Estimates from a network trained on simulations for known or invented materials (not calculations):

compound	method	shortest distance across [Å]
trigonal PdTe$_{2}$(0001)/tetragonal RbAgO(101) interface	ML-r²SCAN+rVV10	3.20
Fm-3m NbN(100) on Pm-3m CsPbBr3(100)	ML-r²SCAN+rVV10	2.81
cubic Co(111)/hexagonal Pd$_{2}$Si(10$\bar{1}$0) interface	ML-r²SCAN+rVV10	2.31
cubic Ag(100)/hexagonal Zr(0001) interface	ML-r²SCAN+rVV10	2.79
tetragonal ZrO$_{2}$(101)/tetragonal CaCrO$_{4}$(110) interface	ML-r²SCAN+rVV10	2.13
orthorhombic Cs$_{2}$Se$_{3}$(010)/tetragonal BaHfN$_{2}$(001) interface	ML-r²SCAN+rVV10	3.06
cubic HfC(100)/tetragonal TaTe$_{4}$(100) interface	ML-r²SCAN+rVV10	2.68
TiSi$_{2}$(111) [Fddd]/orthorhombic BaAg$_{2}$(011) interface	ML-r²SCAN+rVV10	2.49
hexagonal TaS$_{2}$(0001)/tetragonal RuO$_{2}$(101) interface	ML-r²SCAN+rVV10	2.60
Pnma BeAl2O4(010) on R-3m GaGeTe(0001)	ML-r²SCAN+rVV10	3.05
trigonal Mg$_{4}$Nb$_{2}$O$_{9}$(0001)/tetragonal KN$_{3}$(100) interface	ML-r²SCAN+rVV10	2.15
cubic NaBr(110)/cubic KHgF$_{3}$(100) interface	ML-r²SCAN+rVV10	2.21